Values estimated by a neural network

With ML-hybrid DFT (HSE06), we obtain for Li3Sr2US6 (space group Pcca, #54) an estimated band gap of 2.7 eV.
Calculations on the (100) surface of YScO3 (space group Pnma) with ML-DFT (r2SCAN) yield an adsorption energy of C by r2SCAN of 4.4 eV.
Calculations on Cs2TiNb6O18 (space group P-3m1, #164) with ML-DFT (r2SCAN) yield a static permittivity of 28.
Calculations on a dilute Mn impurity in Mo with ML-DFT (r2SCAN) yield a heat of solution from its element of 0.2 eV.
Calculations on interstitial oxygen (O_i) diffusion in K9Rb3Ca4Np8O36 (space group P63/m, #176) (ion charge: -2, path: the easiest) with ML-HSE06 on a learned potential's paths yield a migration barrier of 1.4 eV.
With ML-r2SCAN+rVV10 with HSE06 band edges, we obtain for 1L HfSe2 contacted by TiC (100) (remark: this method failed a lab check) an electron barrier of 0.2 eV.
Calculations on Sr6Sn2NF (space group P-1) with ML-hybrid DFT (HSE06) yield an estimated band gap of 0.5 eV.
With ML-r2SCAN+rVV10, we obtain for amorphous Ge49Sn41Si10 oxide (remark: a learned potential made the glass) a density of 4.8 g/cm³.
With ML-DFT-PBEsol, we obtain for Mn3Zn3Cu16Ni2 (space group Cm, #8) an energy of formation of 0.0 eV/atom.
With ML-r2SCAN+rVV10, we obtain for NaMgMoF10 (space group P1, #1) an energy of formation of -2.8 eV/atom.
Calculations on an ordered K0.75Li0.25Si(101) slab (space group Pnma, #62) (from the bulk band edges) with ML-DFT (r2SCAN) yield an ionization energy of 2.8 eV.
With ML-r2SCAN+rVV10 with HSE06 band edges, we obtain for monolayer h-BN on Ag(100) (remark: this method failed a lab check) an electron barrier of 2.5 eV.
With ML-DFT (r2SCAN), we obtain for a neutral vacant osmium site in OsB4 (space group Pnnm, #58) (Os-rich) a defect formation energy of 3.1 eV.
With ML-r2SCAN+rVV10, we obtain for Zn (0001) bonded to Sc2Si2O7 (110) (thortveitite structure) (remark: this method failed a lab check) a work of separation of 0.5 J/m².
With ML-HSE06 with spin–orbit coupling, we obtain for the junction between Ga0.4375In0.5625As and InP grown on In0.3125Ga0.6875As(001) (remark: this method failed a lab check) an electron barrier from the first layer into the second of 0.3 eV.
With ML-r2SCAN+rVV10 with HSE06 band edges, we obtain for Li2O (111) on a Cu2O (110) substrate a valence offset (film less substrate) of -1.7 eV.